Surrogate-model predictions

At the surrogate HSE06 level, Mo on Al's site next to interstitial Fe in α-Al2O3 (remark: shallow levels aren't counted) shows a location of ε(0/-1) above the valence band edge of 6.1 eV. According to surrogate HSE06, a nearest-neighbor pair of substitutional Te on the O sublattice and a F_O substitution in α-quartz GeO2 (P3121) (remark: shallow levels aren't counted) has a position of the +4/+3 level above the VBM of 0.16 eV. At the ML-HSE06 level, a complex of a Sb atom occupying a Si site and a Fe_i interstitial in silicon (remark: shallow levels aren't counted) shows a +2/+1 level relative to the VBM of 0.34 eV. According to ML-predicted HSE06, a complex of an aluminum atom occupying a carbon site and a Ge_C substitution in 4H-SiC (remark: shallow levels aren't counted) has a ε(+1/0) − E_V of 1.16 eV. At the ML-estimated HSE06 level, a complex of the Sb-on-Ge substitution and Pt on the Ge sublattice at nearest-neighbour separation in Ge-I (remark: shallow levels aren't counted) shows a ε(+1/0) referenced to the valence band edge of 0.22 eV. According to ML-estimated HSE06, the Nb_Sn substitutional defect adjacent to one Cd atom in place of a host Sn atom in rutile SnO2 (P42/mnm) (remark: shallow levels aren't counted) has a transition level for 0/-1 relative to the VBM of 0.84 eV. At the estimated HSE06 level, the I_N-K_i complex in wurtzite GaN (remark: shallow levels aren't counted) shows a +3/+1 ionization level above the VBM of 2.47 eV. According to estimated HSE06, a Ge atom occupying an Al site next to a missing As atom in zinc-blende AlAs (F-43m) (remark: shallow levels aren't counted) has a transition level above valence band (+2/0) of 0.91 eV. At the ML-HSE06 level, a single Nb atom replacing La in the first coordination shell of Si on the O sublattice in hexagonal La2O3 (remark: shallow levels aren't counted) shows a transition level above valence band (+6/+4) of 2.32 eV. At the ML-predicted HSE06 level, the first-neighbour pair formed by one Sb atom in place of a host Al atom and the N monovacancy in wurtzite AlN (P63mc) (remark: shallow levels aren't counted) shows a transition level above valence band (+2/+1) of 2.67 eV. At the estimated HSE06 level, an interstitial Be atom as a nearest neighbour of Li occupying one Mo site in bulk 2H-MoS2 (remark: shallow levels aren't counted) shows a 0/-1 thermodynamic level (from VBM) of 0.43 eV. According to surrogate HSE06, the 1NN complex of a single Cu interstitial with substitutional Ta on the Hf site in monoclinic HfO2 (remark: shallow levels aren't counted) has a +1/0 thermodynamic level (from VBM) of 4.68 eV. According to estimated HSE06, In on the B site next to Si replacing a N atom in BN (F-43m) (remark: shallow levels aren't counted) has a (+2/+1) level measured from the valence band maximum of 1.32 eV. At the ML-estimated HSE06 level, Fe on Hf's site next to interstitial N in HfZrO4 (Pc) (an ordered alloy) (remark: shallow levels aren't counted) shows a +1/0 ionization level above the VBM of 2.25 eV. According to ML-HSE06, substitutional K on the Ga sublattice next to Mo on the Ga site in β-Ga2O3 (remark: shallow levels aren't counted) has a position of the +2/+1 level above the VBM of 0.64 eV. At the ML-HSE06 level, the N_As-F_i pair in zinc-blende BAs (remark: shallow levels aren't counted) shows a transition level for +1/-1 relative to the VBM of 0.58 eV. At the ML-estimated HSE06 level, the nearest-neighbour configuration of C substituting for Ga and H at an interstitial site in ZB GaAs (remark: shallow levels aren't counted) shows a +2/0 level, VBM-referenced of 0.25 eV. According to estimated HSE06, the nearest-neighbour pair of an extra Ni atom between lattice sites and the Sc-on-Zn substitution in zinc-blende ZnS (F-43m) (remark: shallow levels aren't counted) has a ε(0/-1) above the valence band maximum of 3.12 eV. At the estimated HSE06 level, a nearest-neighbor pair of S replacing an O atom and a La_Al substitution in rhombohedral perovskite LaAlO3 (remark: shallow levels aren't counted) shows a transition level above valence band (+4/+2) of 1.27 eV. At the estimated HSE06 level, a nearest-neighbor pair of a hydrogen atom at an interstitial site and a rhenium atom occupying an indium site in zinc-blende InP (F-43m) (remark: shallow levels aren't counted) shows a transition level above valence band (+1/0) of 1.32 eV. At the ML-HSE06 level, a complex of a Cl_C substitution and a C atom at an interstitial site in C (Fd-3m) (remark: shallow levels aren't counted) shows a ε(+1/0) above the valence band maximum of 3.32 eV. At the ML-estimated HSE06 level, N substituting for Se beside a Cu atom occupying a Zn site in zinc-blende ZnSe (remark: shallow levels aren't counted) shows a 0/-1 level, VBM-referenced of 0.52 eV. According to estimated HSE06, a complex of barium substituting for silicon and substitutional sulfur on the oxygen sublattice in α-quartz SiO2 (remark: shallow levels aren't counted) has a +1/0 level, VBM-referenced of 2.76 eV. According to surrogate HSE06, a complex of the P-on-As substitution and one Nb atom in place of a host In atom at nearest-neighbour separation in CuAu-I ordered InGaAs2 (P-4m2) (an ordered alloy) (remark: shallow levels aren't counted) has a position of the +2/0 level above the VBM of 0.22 eV.